Surrogate-model predictions

## alpha-Al2O3 in R-3c, Ni interstitial beside substitutional C on the Al sublattice
ML-predicted HSE06 results
complex binding energy with E_F at the conduction band's bottom: 3.74 eV

## diamond cubic Si in Fd-3m, 1NN complex of an extra Li atom between lattice sites with the Bi_Si substitutional defect
estimated HSE06 results
binding energy for Bi_Si(0) + Li_i(+1) + e⁻ → Bi_Si–Li_i(0): 0.18 eV

## wurtzite AlN in P63mc, nearest-neighbour configuration of Ca substituting for Al and the Cr interstitial
surrogate HSE06 results
remark: shallow levels aren't counted
0/-1 ionization level above the VBM: 4.44 eV

## 4H-SiC in P63mc, Bi_Si-Ti_Si complex
ML-estimated HSE06 results
binding energy (positive if they attract) (Bi_Si(+1) + Ti_Si(0) → Bi_Si–Ti_Si(+1)): 0.08 eV

## monoclinic HfO2, aluminum atom occupying a hafnium site paired with a Fe_i interstitial
ML-HSE06 results
remark: shallow levels aren't counted
0/-1 level, VBM-referenced: 4.03 eV

## germanium, Mo occupying one Ge site and a single Al atom replacing Ge side by side
ML-predicted HSE06 results
remark: shallow levels aren't counted
location of ε(0/-1) above the valence band edge: 0.74 eV

## monoclinic ZrO2, As_O-Fe_i complex
ML-estimated HSE06 results
E_B (neutral): 2.09 eV

## β-Ga2O3, As_O-V_O pair carrying total charge -1
ML-r2SCAN results
rate-limiting migration barrier: 3.76 eV

## rutile GeO2, As on O's site next to Ga on Ge's site
ML-HSE06 results
energy lowering upon pairing, As_O(+5) + Ga_Ge(-1) → As_O–Ga_Ge(+4): 2.61 eV

## Y2O3 in Ia-3, vacancy-mediated S_O (V_O partner), q = -2, bixbyite
ML-predicted HSE06 results
long-range migration barrier: 3.22 eV